Compound  Theory  Remark  Energy of formation from the elements [eV atom⁻¹]
a-Al0.51Sc0.49O0.913N0.391  ML-r²SCAN+rVV10  a learned potential made the glass  -2.9
a-La0.82Hf0.14Zr0.04O1.156N0.289  ML-r²SCAN+rVV10  a learned potential made the glass  -3.2
amorphous S75B16Hf9 oxynitride with 11% N  ML-r²SCAN+rVV10  a learned potential made the glass  -1.9
a-Zn0.61Hf0.29Mg0.1O0.541N0.499  ML-r²SCAN+rVV10  a learned potential made the glass  -1.7
a-P65B27Al8  ML-r2SCAN  a learned potential made the glass  -0.2
amorphous 30Al2O3–46.2SrO–23.8Ta2O5 (mol%)  ML-r²SCAN+rVV10  a learned potential made the glass  -3.2
amorphous 55.5SiO2–19.4Na2O–9.7Nb2O5–15.5CaO (mol%)  ML-r²SCAN+rVV10  a learned potential made the glass  -2.9
amorphous Zn43Ge27In21Ga9 oxide  ML-r²SCAN+rVV10  a learned potential made the glass  -1.7
amorphous 78.6Ga2O3–21.4TiO2 (mol%)  ML-r²SCAN+rVV10  a learned potential made the glass  -2.2
a-Si32Ge18Se50  ML-r²SCAN+rVV10  a learned potential made the glass  -0.2
amorphous 49ZnO–45SnO2–6GeO2 (mol%)  ML-r²SCAN+rVV10  a learned potential made the glass  -1.7
a-B67In23Al10  ML-r2SCAN  a learned potential made the glass  0.1
amorphous 84Ga2O3–16P2O5 (mol%)  ML-r²SCAN+rVV10  a learned potential made the glass  -2.1
amorphous 68SnO2–28ZrO2–4ZnO (mol%)  ML-r²SCAN+rVV10  a learned potential made the glass  -2.3
amorphous Sb21Ge36Te43  ML-r²SCAN+rVV10  a learned potential made the glass  0.1
amorphous Co24B57Fe10Lu9  ML-r2SCAN  a learned potential made the glass  -0.2
amorphous Fe67Ni24Ba9 alloy  ML-r2SCAN  a learned potential made the glass  0.1
a-Al0.77Ca0.23O0.378N0.672  ML-r²SCAN+rVV10  a learned potential made the glass  -2.0
amorphous 25Al2O3–35ZrO2–32.5WO3–7.5TiO2 (mol%)  ML-r²SCAN+rVV10  a learned potential made the glass  -3.0
amorphous 88SiO2–12MgO (mol%)  ML-r²SCAN+rVV10  a learned potential made the glass  -3.0
amorphous Co52B31P17 oxide  ML-r²SCAN+rVV10  a learned potential made the glass  -2.2
amorphous As22Ge19Se59  ML-r²SCAN+rVV10  a learned potential made the glass  -0.1
amorphous 58.1GeO2–28ZrO2–7.5K2O–6.5SrO (mol%)  ML-r²SCAN+rVV10  a learned potential made the glass  -2.4
amorphous Si85B11Ca4 oxynitride with 49% N  ML-r²SCAN+rVV10  a learned potential made the glass  -1.9